Rough figures, taken from calculations and perturbed at random

Calculations on W at a site normally held by Hf paired with C on the O sublattice at nearest-neighbour distance in Hf0.5Zr0.5O2 in hafnia's polar orthorhombic form, with Hf and Zr in alternate (001) planes with approximate HSE06 (remark: the host may rearrange around C_O–W_Hf(+8); C_O–W_Hf(+8) may not be converged; the host may rearrange around C_O–W_Hf(+6); C_O–W_Hf(+6) may not be converged) yield a location of ε(+8/+6) above the valence band edge of 2.04 eV. With approximate HSE06, we obtain for As(i) [+3] in SiC (4H) a migration enthalpy (within the (0 0 1) plane) of 2.44 eV. With approximate HSE06, we obtain for Hf on interstitial sites in the 0 charge state in SiGe, ordered as zinc blende (the real alloy is random) (unpaired electrons: 2) (remark: If the spin changes on the way, to 0 unpaired electrons, the barrier in HSE06 could be as low as 1.75 eV) a hopping barrier for long-range diffusion (in all three dimensions) of 1.72 eV. Calculations on Ag on Zn's site next to a vacancy of Zn in cubic ZnS with approximate HSE06 (remark: the host may rearrange around Ag_Zn–v_Zn(0); Ag_Zn–v_Zn can rearrange into a lower defect) yield a complex binding energy for total charge 0 of 0.66 eV. Calculations on the Cl_O-Zr_Al pair in alpha-Al2O3 [R-3c] with approximate HSE06 (remark: Cl_O–Zr_Al(-1) has rearranged away from the named sites; the host may rearrange around Cl_O–Zr_Al(-1); Cl_O–Zr_Al(-2) has rearranged away from the named sites; the host may rearrange around Cl_O–Zr_Al(-2)) yield a E(-1/-2) − E_VBM of 7.53 eV. With approximate r2SCAN, we obtain for Al in interstitial configuration in the +3 charge state in SiO2 (α-quartz) an energy barrier for diffusion (excluding formation) (along [0 0 1]) of 0.4 eV. Calculations on a complex of a Na atom occupying a Cu site and Zn substituting for Cu in cuprite Cu2O with approximate HSE06 yield a binding energy (positive if they attract) (Fermi level at the valence band's top) of 0.34 eV. Calculations on the Si_N-H_i pair in β-Si3N4 with approximate HSE06 yield a binding energy associated with Si_N(+1) + H_i(+1) → Si_N–H_i(+2) of -0.34 eV. With approximate HSE06, we obtain for the 1NN complex of Sn on the Si sublattice with the H interstitial in diamond cubic Si [Fd-3m] a thermodynamic charge transition level (+1/-1) from the valence band of 0.16 eV. Calculations on migration of interstitial O in CdTe [F-43m] (zinc-blende, charge 0) with approximate r2SCAN yield a migration enthalpy (in all three dimensions) of 0.76 eV. With approximate HSE06, we obtain for a vacant S site beside Re in place of one Mo atom in 2H-MoS2 [P63/mmc] (remark: the donor level of Re_Mo is probably too deep) a fixed-charge binding energy (q = -1) of 1.01 eV. With approximate HSE06, we obtain for a complex of a F_O substitution and Ge at a Ga site in beta-Ga2O3 [C2/m] a binding energy (attraction positive) for F_O(+1) + Ge_Ga(+1) + 2 e⁻ → F_O–Ge_Ga(0) of -0.29 eV.